# Surrogate-model predictions

We ran ML-r²SCAN on Sc8Hf [I4/mmm] and found that its bulk resistivity × electron mean free path is 20.7 ×10⁻¹⁶ Ω m².
We ran ML-r²SCAN on ZrUBi10 [P2/m] and found that its energy by which FM order is favored over the best competing order is -8 meV per magnetic atom.
When Sc6SnSi2O3 [C2/m] is calculated with ML-r²SCAN, the ε2^inter(2 eV) is 15.8.
We ran ML-r²SCAN on BaSrAl6Rh9 [Imm2] and found that its elastic stiffness constant C33 is 208 GPa.